Output of a DFT surrogate for real and hypothetical materials (not first-principles results)

We ran ML-DFT (r2SCAN) on Zn8Sn2I5Br15 (I-4) and found that its bulk modulus K is 11 GPa.
We ran ML-DFT (r2SCAN) on AgGa6 (P4/mmm) and found that its bulk modulus K is 64 GPa.
When Ir7Bi (Fm-3m) is calculated with ML-DFT (r2SCAN), the bulk modulus K is 299 GPa.
When Zr4CrZn3 (P4/mmm) is calculated with ML-DFT (r2SCAN), the bulk modulus K is 108 GPa.
We ran ML-DFT (r2SCAN) on Ti4GaSi7 (I-4m2) and found that its bulk modulus K is 140 GPa.
When AgHfS2 (P3m1) is calculated with ML-DFT (r2SCAN), the bulk modulus K is 82 GPa.
We ran ML-DFT (r2SCAN) on ScNi4Zn (F-43m) and found that its bulk modulus K is 169 GPa.
When Pr2Ga8PdRhAu (P21/m) is calculated with ML-r2SCAN+rVV10, the bulk modulus K is 103 GPa.